Rough figures, taken from calculations and perturbed at random

Al₂O₃ (#12), diffusion of interstitial As, θ-phase, q = -1; approximate r2SCAN; migration barrier (along [0 1 0]): 0.43 eV
NiSi2 (Fm-3m), Pt migration by the vacancy mechanism, fluorite-type, on Ni's site, paired with a vacancy of Ni; approximate r2SCAN (remark: In r2SCAN the search met a form with two or more host atoms on other elements' sites, 3.0 eV under the path's top; The r2SCAN search in 96 sites also met a path whose top is at only about 2.9 eV); migration barrier (in all three dimensions): 4.22 eV
CoSi2 (Fm-3m), Zn migration by the vacancy mechanism, fluorite-type, on Co's site, paired with a vacancy of Co; approximate r2SCAN; migration barrier (in all three dimensions): 3.35 eV
WS₂ (#194), diffusion of interstitial Ti, bulk 2H, q = +2, unpaired electrons: 2; approximate r2SCAN (remark: r2SCAN's barrier changed by -0.15 eV from the smaller supercell to the larger, so it may not be converged in the cell's size); migration barrier (within the (0 0 1) plane): 1.15 eV
Si, diffusion of interstitial Hf, q = 0, unpaired electrons: 2; approximate HSE06 (remark: If the spin changes on the way, to 0 unpaired electrons, the barrier in HSE06 could be as low as 2.17 eV); migration barrier (in all three dimensions): 2.59 eV
InGaAs₂ (#115), diffusion of interstitial Br, ordered zinc-blende, q = -1; approximate r2SCAN; migration barrier (within the (0 0 1) plane): 1.03 eV
HfO₂ (#29), diffusion of interstitial In, polar orthorhombic, q = +1; approximate r2SCAN; migration barrier (along [0 0 1]): 1.48 eV
BN (#194), diffusion of interstitial Co, hexagonal, q = 0, unpaired electrons: 1; approximate r2SCAN; migration barrier (within the (0 0 1) plane): 0.21 eV
ZrN (#225), migration of the In_{Zr}–V_{Zr} pair, rock-salt; approximate r2SCAN; migration barrier (in all three dimensions): 4.66 eV
In2O3 (Ia-3), Cu migration by the interstitial mechanism, bixbyite, charge +2, unpaired electrons: 1; approximate r2SCAN; migration barrier (in all three dimensions): 0.03 eV